Estimated by a model fitted to DFT

## Fd-3m ScNi2(111) on P3112 V6C5(0001)
ML-estimated r2SCAN+rVV10 results
work of separation: 4.99 J/m²

## cubic YPt3 (100)/hexagonal Zn (0001) junction
ML-estimated r2SCAN+rVV10 results
work of separation: 3.32 J/m²